KRb3Sr2Mn2Te8 (I222) | ML-HSE06 hybrid DFT | estimated bandgap energy 0.00 eV
Y3PtIn3Sn2 (P-62m), In and Sn on each other's sites, charge: 0 | ML-r2SCAN meta-GGA | antisite pair formation energy (nearby sites) 0.34 eV
cubic Au(111)/trigonal ThCu2P2(0001) stack | ML-r2SCAN+rVV10 (remark: this method failed a lab check) | work of separation 1.52 J m⁻²
TbAsO4 (P-3m1) | ML-r2SCAN meta-GGA | shear modulus 50 GPa